Within ML-r2SCAN, MgAl3Zn14Ge7Ir9 in R3m is found to have a shear modulus of 46.3 GPa.
Ni9Sc16O25 in C2/m, monoclinic was studied in ML-r2SCAN+U, where its shear modulus equals 79 GPa.